Machine-learning estimates, not calculations

Compound  Space group  Case  Functional  Result
SiC  P63mc  Mn_C-V_C pair in the +3 charge state, 4H  surrogate HSE06  long-range migration barrier 5.37 eV
monoclinic HfO2  -  hafnium at an oxygen site paired with titanium replacing a hafnium atom  surrogate HSE06  association energy for Hf_O(+3) + Ti_Hf(0) → Hf_O–Ti_Hf(+3) 1.92 eV
In2O3  -  substitutional Fe on the In sublattice diffusing with a In vacancy in charge state -4, bixbyite  surrogate r2SCAN  migration energy 1.88 eV
wurtzite AlN  P63mc  Li_Al-O_i complex  surrogate HSE06  stabilization energy of the pair in Li_Al(-1) + O_i(0) → Li_Al–O_i(-1) 1.27 eV